Rough figures, taken from calculations and perturbed at random.

The approximate r2SCAN number for the lowest energy found at a separation of 5.45 Å relative to the nearest-neighbor pair (charge state -1) of the Ga_Si–V_Si pair in diamond cubic Si is about 1.00 eV.
The lowest energy found at a separation of 3.64 Å relative to the nearest-neighbor pair (charge state +2) that approximate r2SCAN assigns to the Ge_Al–O_N pair in w-AlN is -0.71 eV.
The lowest energy found at a separation of 4.36 Å relative to the nearest-neighbor pair (charge state +1) obtained with approximate r2SCAN for the P_C–V_C pair in 4H-SiC is about 1.04 eV.
For the Mg_Al–V_O pair in corundum (Al₂O₃), the approximate r2SCAN lowest energy found at a separation of 4.16 Å relative to the nearest-neighbor pair (charge state +1) is 0.6 eV.
Approximate r2SCAN puts the lowest energy found at a separation of 4.54 Å relative to the nearest-neighbor pair (charge state 0) for the As_N–In_Ga pair in wurtzite GaN at about 0.00 eV.
With exchange and correlation described by approximate r2SCAN, the lowest energy found at a separation of 4.52 Å relative to the nearest-neighbor pair (charge state 0) for Te on Si's site next to Zn on Si's site in diamond cubic Si (Fd-3m) is about 1.1 eV.
